Estimated by a model fitted to DFT

Pnma Ni2Si(101) on R-3m RbLaSe2(0001) / ML-predicted r²SCAN+rVV10 (remark: this method failed a lab check: work of separation) / ideal work of separation (W_sep): 0.42 J/m^2
hexagonal Ti2GaC(0001) on a cubic MgAl2O4(111) substrate / ML-predicted r²SCAN+rVV10 (remark: this method failed a lab check: work of separation) / ideal work of separation (W_sep): 2.67 J/m^2
Co(0001) on PbF2(111) (fluorite structure) / ML-predicted r²SCAN+rVV10 (remark: this method failed a lab check: a work of adhesion's change between two substrates) / separation work: 0.79 J/m^2
orthorhombic BaPd(010) on a hexagonal Ti3Al(10-10) substrate / ML-predicted r²SCAN+rVV10 / ideal work of separation (W_sep): 1.88 J/m^2